Ba$_4$Cu$_2$O$_{11}$PbZr$_2$ (Pmc2$_1$, no. 26) / ML-r2SCAN meta-GGA / inverse volume compressibility: 101 GPa
Ga$_4$TiV$_3$ (P4/mmm, no. 123) / ML-r2SCAN meta-GGA / inverse volume compressibility: 119 GPa
Ga$_2$Sr$_3$Zn$_4$ (C2/m, no. 12) / ML-r2SCAN meta-GGA / inverse volume compressibility: 39 GPa
Ca$_2$LuO$_6$Ta (P2$_1$/c, no. 14) / ML-r2SCAN meta-GGA / inverse volume compressibility: 160 GPa